Neural-network predictions for known or invented materials (not calculations).

ML-r²SCAN with hybrid band edges run on film of Nd0.7La0.3O1.5 on 4H-SiC (remark: a learned potential made the glass; this method failed a lab check; 4f levels left out) finished: electron barrier = -0.18 eV
ML-r²SCAN with hybrid band edges run on film of NbTaO5 on Ge7Sn (remark: a learned potential made the glass; this method failed a lab check) finished: electron barrier = 1.55 eV
ML-r²SCAN with hybrid band edges run on film of Zr0.3Ti0.7O2 on GaN (remark: a learned potential made the glass; this method failed a lab check) finished: electron barrier = 0.72 eV
ML-r²SCAN with hybrid band edges run on amorphous Al0.6La0.4O1.5 on GaN (remark: a learned potential made the glass; this method failed a lab check) finished: electron barrier = 2.17 eV